Surrogate-model predictions

Q: What does ML-HSE06 hybrid DFT give for Ti on Si's site next to interstitial N in 3C-SiC [F-43m] (remark: shallow levels aren't counted)?
A: The acceptor level (0/−1) above Ev is 1.52 eV.